Estimated by a model fitted to DFT

When Pnnm PtGe2(010) on C2/m Al2O3(100) is calculated with ML-predicted r2SCAN+rVV10 (remark: this method failed a lab check: work of separation), the work per unit area to separate the interface into two free surfaces is 0.36 J/m2.